Learned estimates of DFT results for possibly hypothetical materials (not calculations).

amorphous SiO2/HfO2 with a mixed-oxide dipole layer (75% Lu, 25% Be) / ML-r²SCAN (remark: a learned potential made the glass; this method failed a lab check; the HfO2 is largely crystalline) / Vth shift -0.20 V
amorphous SiO2/HfO2 with a mixed-oxide dipole layer (75% Nd, 25% Ta) / ML-r²SCAN (remark: a learned potential made the glass; this method failed a lab check; the HfO2 is largely crystalline) / Vth shift -0.43 V
amorphous SiO2/HfO2 with a mixed-oxide dipole layer (75% Sm, 25% Th) / ML-r²SCAN (remark: a learned potential made the glass; this method failed a lab check; the HfO2 is largely crystalline) / Vth shift -0.46 V
amorphous SiO2/HfO2 with an oxide layer of 50% Ac and 50% Bi / ML-r²SCAN (remark: a learned potential made the glass; this method failed a lab check; the HfO2 is largely crystalline) / Vth shift -0.76 V
amorphous SiO2/HfO2 interface with 10.9×10¹⁴ germanium atoms per cm² added as an oxide layer / ML-r²SCAN (remark: a learned potential made the glass; this method failed a lab check; the HfO2 is largely crystalline) / Vth shift -0.06 V
amorphous SiO2/HfO2 with an oxide layer of 75% Ti and 25% Al / ML-r²SCAN (remark: a learned potential made the glass; this method failed a lab check; the HfO2 is largely crystalline) / Vth shift 0.01 V
amorphous SiO2/HfO2 with an oxide layer of 50% Ga and 50% P / ML-r²SCAN (remark: a learned potential made the glass; this method failed a lab check; the HfO2 is largely crystalline) / Vth shift -0.16 V
amorphous SiO2/HfO2 with an oxide layer of 50% Sr and 50% Zr / ML-r²SCAN (remark: a learned potential made the glass; this method failed a lab check; the HfO2 is largely crystalline) / Vth shift -0.69 V
amorphous SiO2/HfO2 with a mixed-oxide dipole layer (75% Ti, 25% Cs) / ML-r²SCAN (remark: a learned potential made the glass; this method failed a lab check; the HfO2 is largely crystalline) / Vth shift -0.65 V
amorphous SiO2/HfO2 with a mixed-oxide dipole layer (75% Zr, 25% P) / ML-r²SCAN (remark: a learned potential made the glass; this method failed a lab check; the HfO2 is largely crystalline) / Vth shift -0.18 V
amorphous SiO2/HfO2 with a mixed-oxide dipole layer (75% In, 25% Ce) / ML-r²SCAN (remark: a learned potential made the glass; this method failed a lab check; the HfO2 is largely crystalline) / Vth shift -0.24 V
amorphous SiO2/HfO2 with a mixed-oxide dipole layer (75% Sr, 25% Ba) / ML-r²SCAN (remark: a learned potential made the glass; this method failed a lab check; the HfO2 is largely crystalline) / Vth shift -1.23 V